Neural-network predictions:

We ran ML-r²SCAN on Pt7Sc4Sb6 [Im-3m, No. 229] and found that its shear modulus is 30.0 GPa.
We ran ML-PBEsol on a (01-11)-oriented surface of RhFe3Si4 [P3, No. 143] and found that its surface energy is 2.43 J/m².
We ran ML-r²SCAN on a PdTi gate electrode on a-HfSiO4 (remark: a learned potential made the glass; this method failed a lab check) and found that its effective work function is 4.12 eV.
We ran ML-r2SCAN+U on LiMgSO4F [Imma, No. 74] and found that its shear modulus is 43.9 GPa.
We ran ML-r2SCAN with HSE06 band edges on the ZnO (10-10)/Ti2Pd interface (remark: this method failed a lab check) and found that its electron barrier is -0.28 eV.
When Sn2TaZr2C2 [R-3m, No. 166] is calculated with ML-r²SCAN, the formation energy is -0.64 eV per atom.
When Si0.28125Ge0.625Sn0.09375/Si0.9375Sn0.0625 on Si0.875Ge0.125(110) is calculated with ML-HSE06 + SOC (remark: this method failed a lab check), the electron barrier from the first layer into the second is 0.00 eV.
When H in Ti at 500 K is calculated with ML-r²SCAN, the free energy of segregation to grain boundaries is 0.01 eV.